Neural-network predictions for materials that may not exist.

Ag2HgSnTe2S2 (space group C2), (110) surface
functional: ML-r2SCAN+rVV10
specific surface energy: 0.38 J m⁻²

Ba2ZnN (space group P2/m)
functional: ML-r2SCAN meta-GGA
plasma frequency: 2.22 eV

monolayer BiOCl/Os(0001)
functional: ML-r2SCAN+rVV10
unrelaxed work of separation W_sep: 0.46 J m⁻²

C2N2Se (space group Cmce), O on N's site, in the growth that favours it most
functional: ML-r2SCAN with HSE06 band edges
remark: further charges may be stable
defect formation energy E^f for a mid-gap Fermi level: 1.82 eV